Surrogate-model predictions

## 4H-silicon carbide, scandium atom occupying a silicon lattice site complexed with a tellurium atom occupying a carbon lattice site
ML-HSE results
binding energy of the complex (positive if bound) for (Sc_{Si}–Te_{C})^2+ formed from Sc_{Si}^0 + Te_{C}^2+: 0.99 eV

## monoclinic hafnium oxide in P21/c, beryllium atom occupying a hafnium lattice site complexed with a phosphorus atom occupying a hafnium lattice site
ML-estimated HSE results
binding energy of the complex (positive if bound) for (Be_{Hf}–P_{Hf})^3- formed from Be_{Hf}^2- + P_{Hf}^-: 0.33 eV